{"compound": "TmCu2In2", "space_group": "I4/mmm", "system": "Cu migration by the interstitial mechanism, path: the easiest", "method": "ML-r2SCAN on a learned potential's paths", "diffusion energy barrier [eV]": 0.28}
{"compound": "Sr4MgMnSb8Au6", "space_group": "P-4m2", "method": "ML-r2SCAN+rVV10", "estimated electronic band gap [eV]": 0.00}
{"compound": "amorphous SiO₂/HfO₂ gate stack with 75% Nb–25% Ag oxide dipole layer", "method": "ML-r²SCAN", "remark": "a learned potential made the glass; this method failed a lab check; the HfO2 is largely crystalline", "threshold voltage shift ΔVth [V]": -0.443}
{"compound": "Fm-3m TaC(100) on Fm-3m NaCl(110)", "method": "ML-r2SCAN+rVV10", "remark": "this method failed a lab check", "work of interfacial separation [J m⁻²]": 0.49}
{"compound": "amorphous Sb24P14Se62", "method": "an ML model of a learned potential", "density [g/cm^3]": 4.73}
{"compound": "Nb₇YNa₂₆O₃₂", "space_group": "P1", "method": "ML-HSE06", "estimated electronic band gap [eV]": 4.86}
{"compound": "Ca2ZrSi", "space_group": "P4/nmm", "method": "ML-r2SCAN+rVV10", "modulus of rigidity [GPa]": 24.5}
{"compound": "amorphous zirconium aluminum hafnium oxide (Al/(Zr+Al+Hf) = 0.34, Hf/(Zr+Al+Hf) = 0.2)", "method": "ML-r2SCAN+rVV10", "remark": "a learned potential made the glass", "ΔE_form [eV per atom]": -3.55}